Machine-learning estimates (not simulated directly):

Cmcm V2B3(010) on R-3m CuCrO2(1-102)
functional: ML-r2SCAN+rVV10
remark: this method failed a lab check
work of separation: 2.85 J/m²

Pm-3m NiAl(111) on Pnma Ca2Si(100)
functional: ML-r2SCAN+rVV10
remark: this method failed a lab check
work of separation: 2.24 J/m²

strontium zirconate (100) (Pm-3m) grown on indium arsenide (100) (F-43m)
functional: ML-r2SCAN+rVV10
remark: this method failed a lab check
work of separation: 1.09 J/m²

dicalcium silicide (001) (Pnma) grown on dirhodium phosphide (100) (Fm-3m)
functional: ML-r2SCAN+rVV10
remark: this method failed a lab check
work of separation: 3.16 J/m²

P63/mmc WB2(0001) on Fm-3m Rh(111)
functional: ML-r2SCAN+rVV10
remark: this method failed a lab check
work of separation: 6.09 J/m²

titanium nitride (100) (Fm-3m) grown on copper(100) (Fm-3m), fit 3
functional: ML-r2SCAN+rVV10
remark: this method failed a lab check
work of separation: 1.77 J/m²

nickel carbide (10-14) (R-3c) grown on potassium hexachloropalladate(IV) (100) (Fm-3m)
functional: ML-r2SCAN+rVV10
remark: this method failed a lab check
work of separation: 1.11 J/m²

molybdenum ditelluride (0001) (P6<sub>3</sub>/mmc) grown on copper dialuminide (110) (I4/mcm)
functional: ML-r2SCAN+rVV10
remark: this method failed a lab check
work of separation: 0.62 J/m²

Mo<sub>3</sub>B<sub>2</sub>(110) (P4/mbm) grown on copper(111) (Fm-3m)
functional: ML-r2SCAN+rVV10
remark: this method failed a lab check
work of separation: 4.03 J/m²

iron(100) (Im-3m) grown on lutetium phosphate (110) (I4<sub>1</sub>/amd)
functional: ML-r2SCAN+rVV10
remark: this method failed a lab check
work of separation: 0.94 J/m²

holmium arsenide (100) (Fm-3m) grown on bismuth sulfide (100) (Pnma)
functional: ML-r2SCAN+rVV10
remark: this method failed a lab check
work of separation: 0.56 J/m²

R-3 ZnTiO3(0001) on Fd-3m Ge(100)
functional: ML-r2SCAN+rVV10
remark: this method failed a lab check
work of separation: 0.98 J/m²

platinum ditelluride (0001) (P-3m1) grown on tin monoxide (001) (P4/nmm)
functional: ML-r2SCAN+rVV10
remark: this method failed a lab check
work of separation: 0.34 J/m²

aluminum antimonide (110) (F-43m) grown on strontium nitride bromide (0001) (R-3m)
functional: ML-r2SCAN+rVV10
remark: this method failed a lab check
work of separation: 0.32 J/m²

cadmium telluride (110) (F-43m) grown on BiCuS<sub>2</sub>(001) (Pnma)
functional: ML-r2SCAN+rVV10
remark: this method failed a lab check
work of separation: 0.33 J/m²

F-43m BeSe(111)A on F-43m GaSb(100)
functional: ML-r2SCAN+rVV10
remark: this method failed a lab check
work of separation: 0.94 J/m²

Pm-3m CuAu3(111) on Pnma CaSc2O4(001)
functional: ML-r2SCAN+rVV10
remark: this method failed a lab check
work of separation: 1.06 J/m²

barium chloride (100) (Pnma) grown on ZnPdF<sub>6</sub>(0001) (R-3)
functional: ML-r2SCAN+rVV10
remark: this method failed a lab check
work of separation: 0.88 J/m²

Pmn21 Cu2HgSiS4(110) on P-31m Li2ZrF6(20-21)
functional: ML-r2SCAN+rVV10
remark: this method failed a lab check
work of separation: 0.20 J/m²

trinickel boride (011) (Pnma) grown on CZTS(100) (I-4)
functional: ML-r2SCAN+rVV10
remark: this method failed a lab check
work of separation: 2.40 J/m²

aluminum(111) (Fm-3m) grown on yttrium disilicide (10-11) (P6/mmm)
functional: ML-r2SCAN+rVV10
remark: this method failed a lab check
work of separation: 1.51 J/m²

potassium iodide (100) (Fm-3m) grown on LaCu<sub>2</sub>(10-11) (P6/mmm)
functional: ML-r2SCAN+rVV10
remark: this method failed a lab check
work of separation: 0.55 J/m²

lanthanum copper oxyselenide (100) (P4/nmm) grown on magnesium germanium nitride (010) (Pna2<sub>1</sub>)
functional: ML-r2SCAN+rVV10
remark: this method failed a lab check
work of separation: 1.15 J/m²

thorium dioxide (111) (Fm-3m) grown on Bi<sub>2</sub>Al<sub>4</sub>O<sub>9</sub>(010) (Pbam), fit 2
functional: ML-r2SCAN+rVV10
remark: this method failed a lab check
work of separation: 0.44 J/m²

PtSb(10-10) (P6<sub>3</sub>/mmc) grown on potassium aurate (001) (Pmmm)
functional: ML-r2SCAN+rVV10
remark: this method failed a lab check
work of separation: 0.34 J/m²

P-3m1 CaZn2As2(0001) on I41/amd SrCu2O2(101), fit 2
functional: ML-r2SCAN+rVV10
remark: this method failed a lab check
work of separation: 1.13 J/m²

Ca<sub>2</sub>PI(10-14) (R-3m) grown on Ga<sub>2</sub>AsP(100) (P-4m2) [zincblende (110)]
functional: ML-r2SCAN+rVV10
remark: this method failed a lab check
work of separation: 0.72 J/m²

Pm-3n Nb3Pt(100) on Cc Cu2SiSe3(010)
functional: ML-r2SCAN+rVV10
remark: this method failed a lab check
work of separation: 2.84 J/m²

strontium germanate (10-1) (C2/c) grown on gallium(100) (Cmce)
functional: ML-r2SCAN+rVV10
remark: this method failed a lab check
work of separation: 0.69 J/m²

dititanium oxide (0001) (P-3m1) grown on BaCu<sub>2</sub>O<sub>2</sub>(001) (I4<sub>1</sub>/amd), fit 2
functional: ML-r2SCAN+rVV10
remark: this method failed a lab check
work of separation: 3.18 J/m²

KLaTe<sub>2</sub>(10-14) (R-3m) grown on cesium(100) (Im-3m)
functional: ML-r2SCAN+rVV10
remark: this method failed a lab check
work of separation: 0.44 J/m²

cobalt monosilicide (100) (P2<sub>1</sub>3) grown on strontium dialuminate (001) (C2/c)
functional: ML-r2SCAN+rVV10
remark: this method failed a lab check
work of separation: 1.44 J/m²